According to ML-DFT-HSE06, Ga2PbTe4 [P4/nbm, #125] has an estimated band gap of 1.08 eV.
According to ML-RPBE, NiCa3(010) surface [Cmcm, #63] has an adsorption energy of O by RPBE of -2.28 eV.
According to an ML model of the study of adsorption in HSE06+D4 (starting from r²SCAN+rVV10's structures), the (010) surface of Li2MgSnSe4 [Pmn21] has an adsorption energy of CO by HSE06+D4 of -0.36 eV.
According to an ML model of the study of a defect (r²SCAN, against HSE06's band edges), a Ge-on-Mg antisite (Ge_{Mg}) in chalcopyrite MgGeAs2 (remark: further charges may be stable) has a defect's formation energy in mid-gap, under the growth that favours it of 1.26 eV.